# Output of a DFT surrogate for known or invented materials

With ML-DFT (r2SCAN), we obtain for SrPt2Cu (P6_222, hexagonal) a plasma frequency of 3.3 eV.